Rough figures, taken from calculations and perturbed at random

formula & space group & system & theory & remark & result \\
\hline
HfO2 & Pca21 & Ti_Hf-Zr_Hf pair & approximate HSE06 & - & fixed-charge binding energy for Ti_Hf(-1) + Zr_Hf(0) → Ti_Hf–Zr_Hf(-1) -0.21 eV \\
hexagonal GaN & - & nearest-neighbor pair of a scandium atom occupying a gallium site and fluorine on the nitrogen site & approximate HSE06 & - & pair binding energy at total charge +2 0.08 eV \\
alpha-Al2O3 & R-3c & Al monovacancy with substitutional Ga on the Al site as its nearest neighbour & approximate HSE06 & Ga_Al–v_Al(+3) can rearrange into a lower defect; Ga_Al–v_Al can rearrange into a lower defect; v_Al(+2) can rearrange into a lower defect; the host may rearrange around v_Al(+2); v_Al can rearrange into a lower defect & pair binding energy (Ga_Al(+1) + v_Al(+2) → Ga_Al–v_Al(+3)) -0.15 eV \\
SiGe & F-43m & F on interstitial sites in charge state -1, ordered zinc-blende & approximate HSE06 & - & kinetic barrier to long-range diffusion (in all three dimensions) 0.96 eV \\
Sc2O3 & Ia-3 & Ga_Sc bound to a nearest-neighbour Sc vacancy [-3], bixbyite & approximate HSE06 & - & kinetic barrier to long-range diffusion (in all three dimensions) 2.39 eV \\
fluorite CaF2 & - & La on Ca's site next to interstitial H & approximate HSE06 & La_Ca–H_i(+2) is lower with its parts further apart & +2/0 ionization level above the VBM 4.57 eV \\
Hf0.5Zr0.5O2 in hafnia's polar orthorhombic form, with Hf and Zr in alternate (001) planes & - & N on O's site next to Y on Hf's site & approximate HSE06 & the host may rearrange around N_O–Y_Hf(+4); N_O–Y_Hf(+4) may not be converged & thermodynamic +4/+3 level above the valence band 1.71 eV \\
rock-salt MgO & - & complex of substitutional Ga on the Mg sublattice and Li at a Mg site & approximate HSE06 & - & CBM-referenced depth of ε(+1/0) 6.84 eV \\
beta-Si3N4 & - & nearest-neighbour configuration of the Al-on-Si substitution and O at an interstitial site & approximate HSE06 & - & neutral-state association energy 0.11 eV \\
Si & Fd-3m & Sn_Si bound to a nearest-neighbour Si vacancy [-1], diamond-cubic, unpaired electrons: 1 & approximate HSE06 & - & rate-limiting migration barrier (in all three dimensions) 1.73 eV \\
In2O3 & - & interstitial Ar atoms, q = 0, bixbyite & approximate HSE06 & - & energy barrier for diffusion (excluding formation) (in all three dimensions) 2.28 eV \\
NiSi2 & Fm-3m & interstitially diffusing N, fluorite-type & approximate r2SCAN & The final single points moved r2SCAN's barrier by +0.14 eV, so it depends on the k-points, or on which electronic state a run finds & kinetic barrier to long-range diffusion (in all three dimensions) 0.34 eV \\
cubic BN & - & Mg on B's site next to Mg on B's site & approximate HSE06 & - & ε(0/-1) referenced to the valence band edge 0.54 eV \\
zinc-blende AlAs & - & vacancy on the As site beside a Si_Al substitution & approximate HSE06 & Si_Al–v_As(-2) can rearrange into a lower defect; Si_Al–v_As can rearrange into a lower defect; at or just beyond a band edge in HSE06 & charge transition level (-1/-2) below the conduction band minimum -0.85 eV \\
wurtzite BeO & P63mc & B on Be's site & approximate HSE06 & - & transition level above valence band (-1/-3) 8.26 eV \\
C & Fd-3m & Ge on C's site next to Mg on C's site & approximate HSE06 & - & -1/-2 level, VBM-referenced 5.15 eV \\